Surrogate-model predictions

With ML-HSE06, we obtain for the Al–Ag complex (Al_Ga–Ag_Ga) in wurtzite GaN a complex binding energy ((Ag_Ga–Al_Ga)× from Ag_Ga× + Al_Ga×, energy cost of separating the pair) of 0.07 eV.